Approximate values from a learned model for known or invented materials

Tl3BiSc2Te6 (thallium bismuth scandium telluride) (C2/m) / ML-r2SCAN and r2SCAN+rVV10 / static k value: 39
Zn2V2O7 (zinc vanadium oxide) (R-3) / ML-DFT (r2SCAN) / static k value: 14
CoCaGe2O6 (P42/nmc) / ML-r2SCAN+U, with PBEsol+U's ε∞ / static k value: 11
BeFeAlO4 (Imma) / ML-r2SCAN+U and HSE06 / static k value: 12